Estimated by a model fitted to DFT

ML-predicted HSE06 run on HfZrO4 (Pc), complex of B replacing a Zr atom and Ti replacing a Zr atom, an ordered alloy finished: binding energy (positive if they attract) (B_Zr(+1) + Ti_Zr(+1) → B_Zr–Ti_Zr(+2)) = 0.5 eV
estimated HSE06 run on β-Ga2O3, Te in place of one O atom paired with a vacancy on the O site finished: binding energy of the 0 complex = 0.64 eV
ML-estimated HSE06 run on zinc-blende BAs, Cl_As-Sn_B complex (remark: shallow levels aren't counted) finished: energy of the +1/0 transition above the valence band top = 1.65 eV
estimated HSE06 run on θ-Al2O3, O on Al's site next to interstitial Li finished: fixed-charge binding energy for O_Al(0) + Li_i(+1) → O_Al–Li_i(+1) = 0.93 eV